Mg6Ni5Pt in #65 by ML-DFT-r2SCAN → colour CIELAB (L*) 81